Surrogate-model predictions

Task: estimate the ML-estimated HSE06 result for a complex of one Y atom in place of a host Hf atom and one As atom in place of a host O atom at nearest-neighbour separation in monoclinic HfO2 (P21/c).
Answer: pair binding energy at total charge -2 -0.21 eV

Task: estimate the surrogate HSE06 result for the N interstitial immediately neighbouring an extra O atom between lattice sites in zinc-blende SiGe (F-43m) (an ordered alloy).
Answer: pair binding energy for a Fermi level at the conduction band's bottom 0.8 eV

Task: estimate the surrogate HSE06 result for Lu at a site normally held by Zr next to the O vacancy in monoclinic ZrO2 (P21/c).
Answer: Fermi-level-dependent binding energy at the host's own trapped hole's level 0.2 eV

Task: estimate the surrogate HSE06 result for Hf replacing a Ga atom paired with I substituting for N in wurtzite GaN.
Answer: binding energy with pair and constituents neutral 0.21 eV

Q: What does surrogate HSE06 give for the Li_B-Fe_i pair in zinc-blende BN?
A: The stabilization energy of the pair in Li_B(-1) + Fe_i(+2) → Li_B–Fe_i(+1) is 3.42 eV.

Task: estimate the surrogate HSE06 result for S on O's site next to interstitial Cu in rhombohedral LaAlO3 (R-3c).
Answer: pair binding energy (S_O(+2) + Cu_i(+2) → S_O–Cu_i(+4)) -0.23 eV

Q: What does ML-predicted HSE06 give for a Hf atom occupying a Si site beside an As atom occupying an O site in α-quartz SiO2?
A: The energy gain upon As_O(+3) + Hf_Si(0) → As_O–Hf_Si(+3) is 2.43 eV.

Q: What does ML-estimated HSE06 give for Ca on Ce's site next to a vacancy of O in fluorite CeO2?
A: The binding energy, neutral complex from neutral partners is 4.84 eV.

Q: What does estimated HSE06 give for P on the Te sublattice as a nearest neighbour of substitutional La on the Cd site in zinc-blende CdTe?
A: The equilibrium binding energy at the valence band's top is 0.35 eV.

Q: What does ML-predicted HSE06 give for a nearest-neighbor pair of a Si_N substitution and a Ga_N substitution in β-Si3N4 (P63/m)?
A: The binding energy (positive if they attract) (Ga_N(+2) + Si_N(+1) → Ga_N–Si_N(+3)) is 0.41 eV.

Task: estimate the surrogate HSE06 result for the W-on-Al substitution with Ca substituting for Al as its nearest neighbour in α-Al2O3.
Answer: fixed-charge binding energy (q = -3) -0.53 eV

Task: estimate the surrogate HSE06 result for a complex of Cl at a site normally held by O and the Al_Mg substitutional defect at nearest-neighbour separation in rock-salt MgO.
Answer: binding energy when E_F lies at mid-gap -0.37 eV

Q: What does ML-predicted HSE06 give for the As_O-Zn_i complex in wurtzite ZnO?
A: The equilibrium binding energy at the valence band's top is -0.65 eV.

Q: What does ML-predicted HSE06 give for the P_Si-Pd_Si complex in silicon?
A: The binding energy at E_F = mid-gap is 0.56 eV.

Task: estimate the estimated HSE06 result for B on Ca's site next to a vacancy of Ca in fluorite CaF2.
Answer: binding energy for E_F pinned at the conduction band's bottom -0.67 eV

Q: What does estimated HSE06 give for the F_P-Na_i complex in zinc-blende GaP?
A: The stabilization energy of the pair in F_P(+2) + Na_i(+1) → F_P–Na_i(+3) is -0.54 eV.